Machine-learning estimates, not calculations

When N_i-Ni_i in polar orthorhombic hafnium oxide [Pca21, orthorhombic] is calculated with ML-estimated HSE06, the binding energy E_b for neutral pair from neutral constituents (positive means attraction) is 1.44 eV.